| Compound | Symmetry | System | Functional | Remark | Result |
|---|---|---|---|---|---|
| amorphous Se69Ge17Si14 | - | - | an ML model of a learned potential | - | density 3.49 g/cm3 |
| orthorhombic Ac9Mg3Ti4Al2 | Cmcm, #63 | - | ML-r²SCAN+rVV10 | - | shear modulus 22.3 GPa |
| orthorhombic Mo4N | Fdd2, #43 | (1 0 0) surface | ML-DFT-r2SCAN | - | energy of hydrogen adsorption with the regularized-restored SCAN (r²SCAN) functional -0.87 eV |
| orthorhombic Te2O2Cl5 | Cmmm, #65 | - | ML-r²SCAN+U | - | estimated E_g 0.00 eV |
| amorphous Mg50Si50 oxynitride with 39% N | - | - | ML-DFT-r2SCAN | a learned potential made the glass | formation energy per atom (ΔE_f) -2.17 eV atom⁻¹ |
| C2/c CaGa4O7(110)/Pm-3m KZnF3(100) interface, lattice match 4 | - | - | ML-r²SCAN+rVV10 with HSE06 band edges | - | hole barrier from CaGa4O7 into KZnF3 0.83 eV |
| monoclinic InSbO4 | P2_1/c, #14 | C_Sb center | ML-DFT-HSE06 | further charges may be stable | donor level (+/0) above E_v 0.85 eV |
| Ga2AsP(110)/Zr5Si3 interface | - | - | ML-DFT-r2SCAN | - | interfacial energy γ 0.25 J/m2 |